Approximate values from a learned model (not first-principles results).

Calculations on ordered Li2Mg1.5Cd0.5Tl3InBr10 [R3m, #160] (absolute temperature 300 K) with ML-r2SCAN+rVV10 yield an isotopically pure lattice thermal conductivity of 0.32 W/m-K.
Calculations on NaYHP3O10 [P-1] (at 300 K) with ML-r²SCAN yield an isotopically pure lattice thermal conductivity of 1.7 W/m-K.
With ML-r2SCAN+rVV10, we obtain for SnSe (tin selenide) [Pnma, #62] (absolute temperature 300 K) an isotopically pure lattice thermal conductivity of 1.9 W/m-K.
With ML-r2SCAN+rVV10, we obtain for Ga2Mg2Se2S3 [P-3m1, #164] (absolute temperature 300 K) an isotopically pure lattice thermal conductivity of 9 W/m-K.
With ML-r²SCAN, we obtain for CdSi7P2 [I-4m2, #119] (temperature: 300) a κL (avg., isotopically pure, 300 K, r2SCAN-BTE) of 15 W/m-K.
Calculations on Pa3CsO8 [R-3m, #166] with ML-r²SCAN yield a κL (avg., isotopically pure, 300 K, r2SCAN-BTE) of 4 W/m-K.
With ML-r²SCAN, we obtain for ScInO4 [Cmmm, #65] (temperature: 300) a κL (avg., isotopically pure, 300 K, r2SCAN-BTE) of 19 W/m-K.
Calculations on Ga4CaO7 [Pmn21, #31] (absolute temperature 300 K) with ML-r²SCAN yield an isotopically pure lattice thermal conductivity of 2.1 W/m-K.
With ML-r2SCAN+rVV10, we obtain for BiTm3TeO5 [P63, #173] (temperature: 300) a κL (avg., isotopically pure, 300 K, r2SCAN-BTE) of 2.6 W/m-K.
With ML-r²SCAN, we obtain for Al2BiAgSe4 [I-42m, #121] (absolute temperature 300 K) an isotopically pure lattice thermal conductivity of 1.3 W/m-K.
Calculations on Sn6Tl3Al20RbTe38 [P-3, #147] (temperature: 300) with ML-r2SCAN+rVV10 yield a κL (avg., isotopically pure, 300 K, r2SCAN-BTE) of 0.4 W/m-K.
With ML-r²SCAN, we obtain for V5Sb3As2O25 [P21] a κL (avg., isotopically pure, 300 K, r2SCAN-BTE) of 1.7 W/m-K.